| Crystal | Functional | Remark | Effective work function [eV] |
|---|---|---|---|
| a-HfO₂/Cu₃Ti interface | ML-r²SCAN | a learned potential made the glass; this method failed a lab check | 3.8 |
| a-HfO₂/crystalline Pt₃W interface | ML-r²SCAN | a learned potential made the glass; this method failed a lab check | 4.8 |
| a-ZrO₂/Sn₃Cu interface | ML-r²SCAN | a learned potential made the glass; this method failed a lab check | 4.3 |
| a-HfSiO₄/Ni₃Fe interface | ML-r²SCAN | a learned potential made the glass; this method failed a lab check | 4.5 |
| a-HfO₂/Pt₃Sb interface, with 7 interfacial O atoms per nm² | ML-r²SCAN | a learned potential made the glass; this method failed a lab check | 5.9 |
| Ba3Mo on amorphous SiO2 | ML-r²SCAN | a learned potential made the glass; this method failed a lab check | 2.8 |
| a-Al₂O₃/crystalline VAlC₂ interface | ML-r²SCAN | a learned potential made the glass; this method failed a lab check | 3.7 |
| a-HfO₂/crystalline Hf₃W interface, with 4.5 interfacial O atoms per nm² | ML-r²SCAN | a learned potential made the glass; this method failed a lab check | 3.6 |
| a-SiO₂/Ga₃Au interface | ML-r²SCAN | a learned potential made the glass; this method failed a lab check | 4.2 |
| a-HfSiO₄/crystalline MoNi interface | ML-r²SCAN | a learned potential made the glass; this method failed a lab check | 4.5 |
| a-ZrO₂/Ga₃Zn interface, with 2 interfacial O atoms per nm² | ML-r²SCAN | a learned potential made the glass; this method failed a lab check | 4.2 |
| a-ZrO₂/Co₃Hf interface, with 4.5 interfacial O atoms per nm² | ML-r²SCAN | a learned potential made the glass; this method failed a lab check | 4.1 |
| a-HfO₂/Pt₃Os interface | ML-r²SCAN | a learned potential made the glass; this method failed a lab check | 4.9 |
| a-Al₂O₃/crystalline CuN interface | ML-r²SCAN | a learned potential made the glass; this method failed a lab check | 4.4 |
| crystalline TiWN2 on amorphous SiO2 | ML-r²SCAN | a learned potential made the glass; this method failed a lab check | 3.6 |
| a-Al₂O₃/crystalline Hf₃AlN₄ interface | ML-r²SCAN | a learned potential made the glass; this method failed a lab check | 4.5 |
| a-HfO₂/crystalline Hf₃NbC₄ interface | ML-r²SCAN | a learned potential made the glass; this method failed a lab check | 4.2 |
| a-HfSiO₄/crystalline W₃Pt interface, with 2 interfacial O atoms per nm² | ML-r²SCAN | a learned potential made the glass; this method failed a lab check | 4.6 |
| a-Al₂O₃/ZnCo interface | ML-r²SCAN | a learned potential made the glass; this method failed a lab check | 3.8 |
| a-ZrO₂/WBa interface, with 7 interfacial O atoms per nm² | ML-r²SCAN | a learned potential made the glass; this method failed a lab check | 3.5 |
| largely disordered Y3Rh on amorphous ZrO2 | ML-r²SCAN | a learned potential made the glass; this method failed a lab check | 3.5 |
| Mo3Nb on amorphous HfO2 | ML-r²SCAN | a learned potential made the glass; this method failed a lab check | 3.8 |
| a-HfSiO₄/Pb₃W interface | ML-r²SCAN | a learned potential made the glass; this method failed a lab check | 4.2 |
| a-HfO₂/GaZr interface | ML-r²SCAN | a learned potential made the glass; this method failed a lab check | 3.6 |
| crystalline HfVN2 on amorphous ZrO2 | ML-r²SCAN | a learned potential made the glass; this method failed a lab check | 3.5 |
| MgMo on amorphous HfSiO4 | ML-r²SCAN | a learned potential made the glass; this method failed a lab check | 3.7 |
| a-HfSiO₄/crystalline MoV interface | ML-r²SCAN | a learned potential made the glass; this method failed a lab check | 4.2 |
| a-HfO₂/Fe₃Os interface, with 4.5 interfacial O atoms per nm² | ML-r²SCAN | a learned potential made the glass; this method failed a lab check | 4.8 |
| a-HfSiO₄/crystalline WZr interface | ML-r²SCAN | a learned potential made the glass; this method failed a lab check | 4.0 |
| a-ZrO₂/Lu₃Cr interface | ML-r²SCAN | a learned potential made the glass; this method failed a lab check | 3.6 |
| a-HfSiO₄/crystalline RuNbC₂ interface, with 4.5 interfacial O atoms per nm² | ML-r²SCAN | a learned potential made the glass; this method failed a lab check | 4.5 |
| a-ZrO₂/Co₃Nb interface, with 4.5 interfacial O atoms per nm² | ML-r²SCAN | a learned potential made the glass; this method failed a lab check | 4.4 |